Machine-learning estimates, not calculations

cadmium(0001)/spinel-structured magnesium gallate (001) by ML-predicted r2SCAN+rVV10 (remark: this method failed a lab check: a work of adhesion's change between two substrates) => work of separation W_sep 0.47 J/m2
film of titanium disilicide (010) (Cmcm) on cobalt(100) (Fm3̄m) by ML-predicted r2SCAN+rVV10 => work of separation W_sep 5.81 J/m2